Estimates, from a fitted model

Table. ML-estimated E_g [electron volts].
SbPPt: 0.27
Mn0.8Zn0.2SiN2: 3.75
Yb0.98CeSm0.02O3: 3.56
CsSiVS5: 1.43
CsPbBr1.66Cl1.34: 2.55
Ag2 Eu1 S4 Si1: 2.27
Ca0.87Sn0.13Se: 2.65
Mg1 S2: 3.41
In2Mg0.4Zn0.6MnO6: 2.20
Dy2 Mg1 S4: 3.14
Ba2As1.52Bi0.48Se5: 1.25
Cu1.7OZn0.3 (Pn-3m): 2.11
Hf3Ni3Hg3As2O17: 2.93
La2VNi0.7Co0.3O6: 0.64
BCl2.97I0.03: 5.68
Pr2CoTi0.96Fe0.04O6: 1.56
ReSe0.5Te0.5S: 1.10
Mg0.2Hg0.8S: 1.30
Y0.31Al0.69N: 4.08
K1 O15 P5 Ti1: 3.68
SiB2.97In0.03: 1.96
Br3 Cl1 Gd4 O4: 5.54
Ba5Li1.92Na0.08W3O15: 3.82
Se5 Sn2 Tl2: 1.27